{"compound": "RaSr5O6", "space_group": "C2/m", "system": "(131) surface, from the bulk band edges", "method": "ML-r²SCAN", "ionization potential (IP) [eV]": 3.7}
{"compound": "Ca₃In₂As₄", "space_group": "C2/c, #15", "system": "(100) slab, from the bulk band edges", "method": "ML-r²SCAN", "ionization potential (IP) [eV]": 3.4}
{"compound": "LiNiCr₂O₈·2H₂O", "space_group": "P1̄, #2", "system": "(010) slab, from the bulk band edges", "method": "ML-r²SCAN", "ionization potential (IP) [eV]": 7.1}
{"compound": "TiSiW₃O₁₃", "space_group": "C2/m, #12", "system": "(001) slab, from the bulk band edges", "method": "ML-r²SCAN", "ionization potential (IP) [eV]": 8.8}
{"compound": "Sr2InAsO6", "space_group": "Fm-3m", "system": "(110) surface, from the bulk band edges", "method": "ML-r²SCAN", "ionization potential (IP) [eV]": 6.8}
{"compound": "calcium magnesium diphosphate", "space_group": "P1̄, #2", "system": "(001) slab, from the bulk band edges", "method": "ML-r2SCAN+U", "ionization potential (IP) [eV]": 8.1}
{"compound": "MgSe₂O₇", "space_group": "P1̄, #2", "system": "(132̄) slab, from the bulk band edges", "method": "ML-HSE06", "ionization potential (IP) [eV]": 10.2}
{"compound": "KMnCl₃·2H₂O", "space_group": "P1̄, #2", "system": "(001) slab, from the bulk band edges", "method": "ML-r2SCAN+U", "ionization potential (IP) [eV]": 6.0}
{"compound": "Rb₄Ba₃Na₂Si₃O₁₂", "space_group": "P2₁/m, #11", "system": "(101) slab, from the bulk band edges", "method": "ML-HSE06", "ionization potential (IP) [eV]": 4.5}
{"compound": "NaBrO2", "space_group": "P21/c", "system": "(110) surface, from the bulk band edges", "method": "ML-HSE06", "ionization potential (IP) [eV]": 6.8}
{"compound": "Ca₂Ag₂USe₆", "space_group": "C2/m, #12", "system": "(131) slab, from the bulk band edges", "method": "ML-HSE06", "ionization potential (IP) [eV]": 5.5}
{"compound": "tetrapotassium orthosilicate", "space_group": "P2₁/c, #14", "system": "(100) slab, from the bulk band edges", "method": "ML-HSE06", "ionization potential (IP) [eV]": 3.8}
{"compound": "Ba₂MgMoO₆", "space_group": "I4/m, #87", "system": "(101) slab, from the bulk band edges", "method": "ML-HSE06", "ionization potential (IP) [eV]": 5.0}
{"compound": "NdOI", "space_group": "P4/nmm, #129", "system": "(001) slab, from the bulk band edges", "method": "ML-HSE06", "remark": "4f levels left out", "ionization potential (IP) [eV]": 7.0}
{"compound": "ordered MgTe₀.₈S₀.₂", "space_group": "I4̄, #82", "system": "(103) slab, from the bulk band edges", "method": "ML-HSE06", "ionization potential (IP) [eV]": 6.5}
{"compound": "Ba2LaSbO6", "space_group": "R-3", "system": "(10-14) surface, from the bulk band edges", "method": "ML-HSE06", "ionization potential (IP) [eV]": 6.6}
{"compound": "ordered Mg₀.₂₅Zn₀.₇₅Te", "space_group": "I4̄2m, #121", "system": "(101) slab, from the bulk band edges", "method": "ML-HSE06", "ionization potential (IP) [eV]": 5.9}
{"compound": "MgGa₂SnO₆", "space_group": "R3, #146", "system": "(011̄2) slab, from the bulk band edges", "method": "ML-HSE06", "ionization potential (IP) [eV]": 7.9}
{"compound": "Ni₂InAlO₅", "space_group": "C2/m, #12", "system": "(110) slab, from the bulk band edges", "method": "ML-r2SCAN+U", "ionization potential (IP) [eV]": 5.8}
{"compound": "CoTe25PIrPb15", "space_group": "P1", "system": "(-311) surface, from the bulk band edges", "method": "ML-r2SCAN+rVV10", "ionization potential (IP) [eV]": 4.9}
{"compound": "SrFe₂WN₆", "space_group": "P1, #1", "system": "(010) slab, from the bulk band edges", "method": "ML-r²SCAN", "ionization potential (IP) [eV]": 4.1}
{"compound": "Sr₂SiSe₄", "space_group": "P2₁/m, #11", "system": "(101̄) slab, from the bulk band edges", "method": "ML-HSE06", "ionization potential (IP) [eV]": 4.7}
{"compound": "SrCO3", "space_group": "P321", "system": "(10-12) surface, from the bulk band edges", "method": "ML-r²SCAN", "ionization potential (IP) [eV]": 6.0}
{"compound": "InTiVO₆", "space_group": "P4₂nm, #102", "system": "(110) slab, from the bulk band edges", "method": "ML-r2SCAN+U", "ionization potential (IP) [eV]": 7.3}